Predictions of a model fitted to DFT for known or invented materials:

compound & functional & remark & result \\
\hline
SnF$_{4}$(001) (I4/mmm)/Ga$_{2}$O$_{3}$(100) (C2/m) stack & ML-r2SCAN+rVV10 with HSE06 band edges & - & valence offset (film less substrate) -4.08 eV \\
In0.625Al0.0625Ga0.3125P/In0.5625Al0.4375As on GaAs(001) & ML-HSE06+SOC & this method failed a lab check & hole barrier from the first layer into the second -0.42 eV \\